Mg18P12Ru2Au9 (I4/mmm)
functional: ML-r2SCAN+rVV10
predicted band gap Eg: 0.00 eV